formula, symmetry, functional, unscreened Drude ħω_p [eV]
rhombohedral HfAs, R3m, ML-DFT (r2SCAN), 1.75